Calculated results with some random noise added

monoclinic HfO2, complex of Ti at a Hf site and Zr at a Hf site | approximate HSE06 | binding energy for E_F pinned at the conduction band's bottom 0.41 eV